# Properties predicted by machine learning for known or invented materials (not first-principles results)

ML-r²SCAN run on As1 Ba2 Cu1 O1 (space group P21/m) finished: bulk elastic modulus = 52 GPa